Estimates for ideal, clean interfaces

ML-r2SCAN+rVV10 gives orthorhombic YGe3(010)/orthorhombic ScGe2(001) a work of separation W_sep of 2.09 J m-2.

ML-r2SCAN+rVV10 predicts that orthorhombic Nb3B4(001)/hexagonal V2AlC(0001) has a work of separation W_sep of 4.65 J m-2.

ML-r2SCAN+rVV10 predicts that α-Pt2Si(100)/tetragonal Cu2CdSnS4(001) (remark: this method failed a lab check: work of separation) has a work of separation W_sep of 0.93 J m-2.

ML-r2SCAN+rVV10 gives cubic Ca(100)/orthorhombic CoGe2(111) a work of separation W_sep of 2.26 J m-2.

ML-r2SCAN+rVV10 predicts that P63/mmc ZrNi3(10-10) on I41/amd Mo2N(100) has a work of separation W_sep of 3.89 J m-2.

ML-r2SCAN+rVV10 predicts that cubic YIr2(111)/chalcopyrite AgAlTe2(110) (remark: this method failed a lab check: work of separation) has a work of separation W_sep of 1.99 J m-2.

ML-r2SCAN+rVV10 gives cubic Co2MnGa(100)/fcc Ag(100) a work of separation W_sep of 3.24 J m-2.

ML-r2SCAN+rVV10 gives the Tl(0001)/WO2(111) interface (remark: this method has passed no lab check, and failed one on pairs that react) a work of separation W_sep of 0.75 J m-2.